Machine-learning estimates, not calculations

crystal; symmetry; system; functional; remark; result
c-BAs; -; nearest-neighbor Ag_B–La_B pair; ML-HSE06; shallow levels aren't counted; ε(0/−1) − Ev 0.85 eV
polar orthorhombic HfO2; Pca21; nearest-neighbor La_Hf–S_O pair; ML-HSE06; shallow levels aren't counted; ε(−1/−2) − Ev 5.82 eV
diamond cubic Si; Fd-3m; F on Si's site next to interstitial Na; ML-HSE06; shallow levels aren't counted; ε(+1/0) − Ev 0.5 eV
β-Si3N4; -; nearest-neighbor As_N–Na_i pair; ML-HSE06; shallow levels aren't counted; ε(+2/+1) − Ev 0.47 eV
Ge-I; -; nearest-neighbor Ga_Ge–Zn_Ge pair; estimated HSE06; shallow levels aren't counted; ε(−1/−2) − Ev 0.27 eV
β-Ga2O3; -; nearest-neighbor C_Ga–Ge_Ga pair; estimated HSE06; shallow levels aren't counted; ε(+3/+2) − Ev 0.09 eV
ceria (CeO2); Fm-3m; Na on Ce's site next to O on Ce's site; ML-estimated HSE06; shallow levels aren't counted; ε(+2/+1) − Ev 0.71 eV
alpha-Al2O3; R-3c; nearest-neighbor Mg_Al–Fe_i pair; ML-HSE06; shallow levels aren't counted; ε(+1/0) − Ev 3.6 eV
α-quartz SiO2; P3221; Ga on Si's site next to Sn on Si's site; ML-estimated HSE06; shallow levels aren't counted; ε(−1/−2) − Ev 7.29 eV
diamond (C); -; nearest-neighbor Ti_C–Cr_i pair; ML-HSE06; shallow levels aren't counted; ε(+2/+1) − Ev 1.65 eV
bixbyite Y2O3; -; nearest-neighbor Sr_Y–Zn_Y pair; ML-HSE06; shallow levels aren't counted; ε(−2/−4) − Ev 5.65 eV
zinc-blende GaAs; F-43m; Sn on Ga's site next to interstitial N; ML-HSE06; shallow levels aren't counted; ε(+1/0) − Ev 0.26 eV
hexagonal La2O3; -; nearest-neighbor Cd_La–Ge_La pair; ML-predicted HSE06; shallow levels aren't counted; ε(0/−2) − Ev 3.52 eV
tetragonal GeO2; -; nearest-neighbor C_O–Be_i pair; ML-predicted HSE06; shallow levels aren't counted; ε(+6/+4) − Ev 0.83 eV
c-BN; -; nearest-neighbor Se_N–Na_i pair; ML-predicted HSE06; shallow levels aren't counted; ε(0/−1) − Ev 5.71 eV
zinc blende CdTe; F-43m; nearest-neighbor C_i–Fe_i pair; ML-estimated HSE06; shallow levels aren't counted; ε(+2/+1) − Ev 0.42 eV
bixbyite In2O3; Ia-3; vacancy of In next to a vacancy of In; estimated HSE06; shallow levels aren't counted; ε(+1/0) − Ev 0.95 eV
monoclinic ZrO2; -; nearest-neighbor As_O–Be_i pair; surrogate HSE06; shallow levels aren't counted; ε(+3/+1) − Ev 1.98 eV
rutile SnO2; -; nearest-neighbor Ga_Sn–Hf_Sn pair; ML-HSE06; shallow levels aren't counted; ε(0/−1) − Ev 0.83 eV
Cu2O; Pn-3m; Ta on Cu's site next to Ta on Cu's site; ML-HSE06; shallow levels aren't counted; ε(+4/+3) − Ev 0.2 eV
wurtzite GaN; -; nearest-neighbor W_Ga–O_i pair; ML-predicted HSE06; shallow levels aren't counted; ε(+1/0) − Ev 2.27 eV
Si2N2O; Cmc21; nearest-neighbor Cu_Si–Se_N pair; ML-estimated HSE06; shallow levels aren't counted; ε(+1/0) − Ev 0.47 eV
wurtzite AlN; -; nearest-neighbor Li_Al–Mo_Al pair; ML-predicted HSE06; shallow levels aren't counted; ε(−1/−2) − Ev 4.45 eV
InGaZnO4; P2/m; nearest-neighbor Hf_Ga–S_O pair, ordered alloy; ML-estimated HSE06; shallow levels aren't counted; ε(+3/+1) − Ev 0.83 eV
3C-SiC; -; nearest-neighbor Ga_Si–Hf_C pair; ML-predicted HSE06; shallow levels aren't counted; ε(+1/0) − Ev 1.28 eV
antiferrodistortive SrTiO3; -; nearest-neighbor W_Ti–V_O pair; estimated HSE06; shallow levels aren't counted; ε(+4/+3) − Ev 2.93 eV
rutile (TiO2); -; nearest-neighbor V_Ti–V_Ti pair; surrogate HSE06; shallow levels aren't counted; ε(0/−4) − Ev 1.11 eV
romarchite (SnO); -; nearest-neighbor Mg_Sn–Zn_Sn pair; ML-HSE06; shallow levels aren't counted; ε(−1/−2) − Ev 0.46 eV
2H-MoS2; P63/mmc; O on S's site next to interstitial N; ML-estimated HSE06; shallow levels aren't counted; ε(+1/0) − Ev 0.68 eV
tungstenite (WS2); P63/mmc; nearest-neighbor Ba_W–V_W pair; ML-predicted HSE06; shallow levels aren't counted; ε(0/−1) − Ev 0.56 eV
wurtzite ZnO; -; nearest-neighbor Ga_Zn–Re_Zn pair; ML-predicted HSE06; shallow levels aren't counted; ε(+3/+2) − Ev 1.55 eV